{"compound": "BaPr2GeSe2", "space_group": "Pmmn", "method": "ML-r²SCAN+rVV10", "bulk modulus [GPa]": 57}